Estimates, from a fitted model

Columns: ML-estimated band gap [eV]; ML-estimated melting temperature T_m [K]
NaLuS2O8 is 7.7 1200
Na1.2Li1.8As is 1.7 1100
Tl9SbSe6 is 0.69 720
TlHoTe2 is 1.0 1500
Ba0.7In2Cu0.3Te4 is 1.0 1100
CsTb2CuSe4 is 1.6 1500
Tl0.06TePb0.94 is 0.32 1100
CrP0.9Zr0.1Se4 (C2/m) is 1.0 1000
MgMnIn4O8 is 2.7 2000
ZnSiSO6 is 6.7 1100
BaNiSeO is 0.77 1600
CeMn2O12Si4 (P4/nbm) is 3.3 1600
Co2Si2Te7 is 0.50 990
Sr2As2S5 is 2.3 1000
Sr3As2 is 1.2 1800
Sn0.21Ca0.79Se is 1.9 1800